Estimates for ideal, clean interfaces

crystal  theory  remark  interfacial work of separation [J/m²]
cubic ZrN(100) covered by cubic Laves phase MgCu<sub>2</sub>(110)  ML-r2SCAN+rVV10  -  2.2
half-Heusler LiAlSi(110) covered by hexagonal TaB<sub>2</sub>(10-12)  ML-r2SCAN+rVV10  this method failed a lab check: work of separation  2.49
trigonal CaMg<sub>2</sub>As<sub>2</sub>(0001) covered by cubic InP(111)A  ML-r2SCAN+rVV10  -  0.97
tetragonal Th<sub>2</sub>N<sub>2</sub>Te(101) covered by cubic Ge(111)  ML-r2SCAN+rVV10  -  1.16
Cmcm YSi(001) on Fm-3m Ir(111)  ML-r2SCAN+rVV10  -  3.82
hexagonal MoSe<sub>2</sub>(0001) covered by cubic RhSi(100)  ML-r2SCAN+rVV10  this method failed a lab check: work of separation  0.61
orthorhombic ZnGeN<sub>2</sub>(010) covered by kesterite-type Cu<sub>2</sub>ZnSnS<sub>4</sub>(001)  ML-r2SCAN+rVV10  -  1.41
tetragonal Ta<sub>2</sub>B(101) covered by hexagonal V<sub>2</sub>AlC(0001)  ML-r2SCAN+rVV10  -  4.9
P-3m1 PtTe2(0001) on R-3m SrSn2As2(0001)  ML-r2SCAN+rVV10  -  0.62
scheelite-type CaWO<sub>4</sub>(001) covered by TiSi<sub>2</sub>(010) (Cmcm)  ML-r2SCAN+rVV10  this method failed a lab check: work of separation  1.72
scheelite-type CaZnF<sub>4</sub>(001) covered by tetragonal NiSi<sub>3</sub>P<sub>4</sub>(100)  ML-r2SCAN+rVV10  -  0.43
I4/mmm Ba2ZrS4(001) on P2/c InTaO4(010)  ML-r2SCAN+rVV10  -  1.4
Ce(111) in contact with RuO<sub>2</sub>(101) (rutile type)  ML-r2SCAN+rVV10  this method has passed no lab check, and failed one on pairs that react  5.29
B1 CdO(100) covered by cubic V<sub>3</sub>Sn(100)  ML-r2SCAN+rVV10  this method failed a lab check: work of separation  2.48
hexagonal WSe<sub>2</sub>(0001) covered by face-centered cubic Au(110)  ML-r2SCAN+rVV10  this method failed a lab check: work of separation  0.85
tetragonal GeO<sub>2</sub>(100) covered by rhombohedral TlBiTe<sub>2</sub>(01-12)  ML-r2SCAN+rVV10  -  0.52
Im-3m Li(100) on Pn-3m SiC2N4(100)  ML-r2SCAN+rVV10  this method failed a lab check: work of separation  1.92
t-ZrO<sub>2</sub>(100) covered by orthorhombic ScGe<sub>2</sub>(010)  ML-r2SCAN+rVV10  this method failed a lab check: work of separation  1.56
hexagonal ZrB<sub>2</sub>(0001) covered by CrSi2-type NbGe<sub>2</sub>(0001)  ML-r2SCAN+rVV10  -  4.42
orthorhombic AgCuS(001) covered by tetragonal Mo<sub>5</sub>Si<sub>3</sub>(110)  ML-r2SCAN+rVV10  this method failed a lab check: work of separation  2.95
hexagonal Ti(0001) covered by cubic LuPd(110)  ML-r2SCAN+rVV10  -  3.18
bcc Cr(100) covered by orthorhombic Ni<sub>2</sub>Si(101)  ML-r2SCAN+rVV10  -  3.76
P-3m1 PtTe2(0001) on P-31m SrSb2O6(11-20)  ML-r2SCAN+rVV10  this method failed a lab check: work of separation  0.43
hexagonal LaBr<sub>3</sub>(10-10) covered by hexagonal WS<sub>2</sub>(0001)  ML-r2SCAN+rVV10  -  0.2